Neither calculated nor measured, every value below is a machine-learned model's estimate of what the named method would find. Some random noise has been added.

This section concerns Sn(100) on Co-terminated CoSi(111) with Mg at a dose of 5.3e14 cm^-2 between them (remark: this method has passed no lab check, and failed one on pairs that react), whose work of separation (relaxed separated slabs minus the joined interface, per unit area, with the impurity on its preferred side) in surrogate r2SCAN+rVV10 is 1.6 J/m².
Within the surrogate r2SCAN approximation, the relaxed work of separation (cost per unit area of detaching the film, with the impurity on the more favourable face) for the CuAu(101)/4H-type SiC(10-10) boundary decorated with H impurities at 2.4e14 cm⁻² (remark: not checked against measurements) takes the value 1.3 J/m².
The surrogate r2SCAN+rVV10 data give the work of adhesion (energy per area to part the interface into relaxed surfaces, leaving the impurity where the energy is lower) for Li3PO4(110) coated with Sn(100), with F at 10.4 atoms per nm² at the boundary (remark: this method failed a lab check: a work of adhesion's change between two substrates) as about 0.7 J/m².
In the case of the RuAl(110)/Sr-terminated SrHfO3(101) interface after the addition of an amount of B equivalent to 1/3 ML (remark: not checked against measurements), the relaxed film-substrate work of separation from surrogate r2SCAN is about 1.9 J/m².
For reference, the surrogate r2SCAN work of separation for the TiN(001)/PtSi(111) interface with 3.8e14 S atoms per square centimetre (remark: not checked against measurements) is 0.2 J/m².
If you need the work of adhesion (energy per area to part the interface into relaxed surfaces, leaving the impurity where the energy is lower) for HfN(001) covered first with an amount of H equivalent to 0.67 ML and then with Sn(100) (remark: this method has passed no lab check, and failed one on pairs that react), surrogate r2SCAN+rVV10 gives about 1.5 J/m².
Our surrogate r2SCAN estimate of the relaxed film-substrate work of separation for a layer of RuAl(110) on a substrate of WC-terminated W2C(110) with a sheet density of 7.5e14 Si atoms per cm² sandwiched between them (remark: not checked against measurements) is about 3.12 J/m².
With the surrogate r2SCAN+rVV10 functional, the film-substrate work of separation (including relaxation, with the impurity remaining on the surface where it is more stable) for the Sb(0001)-on-Mo-terminated SrMoO3(001) interface carrying N at a coverage of 1.57 ML (remark: this method has passed no lab check, and failed one on pairs that react) works out to 0.3 J/m².
In surrogate r2SCAN+rVV10, the work of separation associated with Fe(110)/SrF2(111) with B impurities at 4.6e14 cm⁻² between film and substrate (remark: this method failed a lab check: a work of adhesion's change between two substrates) is about 0.65 J/m².
The relaxed work of separation (cost per unit area of detaching the film, with the impurity on the more favourable face) obtained with surrogate r2SCAN+rVV10 for the Cr(110)/tungsten carbide-type TaN(10-10) stack with 1.4e15 B atoms per square centimetre between the layers (remark: this method has passed no lab check, and failed one on pairs that react) is 1.8 J/m².
Result for the Co(0001)/ZrSiO4(100) junction incorporating a sheet density of 7.6e14 C atoms per cm² (remark: not checked against measurements), surrogate r2SCAN level, relaxed interfacial work of separation: 0.5 J/m².
As for NiAl(110) bonded to TaB(111) with 13.9 B atoms per square nanometre in between (remark: this method has passed no lab check, and failed one on pairs that react), the relaxed film-substrate work of separation with surrogate r2SCAN+rVV10 comes out at 3.3 J/m².
Property: work of adhesion (energy per area to part the interface into relaxed surfaces, leaving the impurity where the energy is lower); system: Mg(0001)/Ti-terminated Ti2GaC(0001) with an amount of C equivalent to 1.14 ML between film and substrate (remark: this method has passed no lab check, and failed one on pairs that react); surrogate r2SCAN+rVV10 value: 2.37 J/m².
Density functional theory with surrogate r2SCAN+rVV10 puts the relaxed separation work (lower of the values for leaving the impurity on the film or on the substrate) for the Co(0001)/Mo2C(101) interface with C at a coverage of 1/3 ML (remark: this method has passed no lab check, and failed one on pairs that react) at 3.5 J/m².
[surrogate r2SCAN] The separation energy per unit area (after relaxation, impurity kept on the side that minimizes the energy) for a film of Ru(0001) on Ta2O5(100) with N at 6.2 atoms per nm² at the interface (remark: not checked against measurements) is about 0.8 J/m².
Going by surrogate r2SCAN, the relaxed work of adhesion for an overlayer of Ag(111) on rutile-type TiO2(110) with an amount of F equivalent to 0.56 ML at the buried interface (remark: not checked against measurements) should be about 1.50 J/m².
